Estimates for ideal, clean interfaces

Nb₃Pt(111) on a TaSb₂(10-1) substrate by ML-estimated r2SCAN+rVV10 -> interfacial work of separation 2.74 J m⁻²
TaN(11-20) [P-6m2] on a TmIn₃(111) substrate by ML-estimated r2SCAN+rVV10 -> interfacial work of separation 2.77 J m⁻²
CoSi₂(110) on a Ti₂InN(0001) substrate by ML-estimated r2SCAN+rVV10 -> interfacial work of separation 4.83 J m⁻²
Pd₃Sn(100) on a Rb₂Se(111) substrate by ML-estimated r2SCAN+rVV10 (remark: this method failed a lab check: work of separation) -> interfacial work of separation 0.9 J m⁻²
Ta(111) on a Pd(111) substrate by ML-estimated r2SCAN+rVV10 -> interfacial work of separation 4.91 J m⁻²
Zr₅Al₃C(10-10) on a Hf₅Ge₃(10-10) substrate by ML-estimated r2SCAN+rVV10 -> interfacial work of separation 4.23 J m⁻²
V₃Si(110) on a MoGe₂(001) substrate by ML-estimated r2SCAN+rVV10 -> interfacial work of separation 4.73 J m⁻²
TiSi₂(010) [Fddd] on a FeNi₃(100) substrate by ML-estimated r2SCAN+rVV10 -> interfacial work of separation 4.47 J m⁻²
P63/mmc C(0001) on I4/mcm Hf2Si(101) by ML-estimated r2SCAN+rVV10 -> interfacial work of separation 0.96 J m⁻²
Pm-3m KMgF3(100) on Cmc21 Sr2Nb2O7(010) by ML-estimated r2SCAN+rVV10 -> interfacial work of separation 1 J m⁻²
TmIn₃(100) on a TiRu(110) substrate by ML-estimated r2SCAN+rVV10 -> interfacial work of separation 3.1 J m⁻²
Na(111) on a CoPt(101) substrate by ML-estimated r2SCAN+rVV10 -> interfacial work of separation 1.76 J m⁻²
Ti(0001) on a ScB₁₂(111) substrate by ML-estimated r2SCAN+rVV10 -> interfacial work of separation 8.61 J m⁻²
Pm-3m LuPd(111) on R-3m Sb2Te2Se(0001) by ML-estimated r2SCAN+rVV10 (remark: this method failed a lab check: work of separation) -> interfacial work of separation 2.25 J m⁻²
Cu(111) on top of scheelite-type BaWO₄(101) by ML-estimated r2SCAN+rVV10 (remark: this method failed a lab check: a work of adhesion's change between two substrates) -> interfacial work of separation 0.5 J m⁻²
Pm-3m BaZrO3(100) on Pm-3m SrTiO3(100) by ML-estimated r2SCAN+rVV10 -> interfacial work of separation 1.71 J m⁻²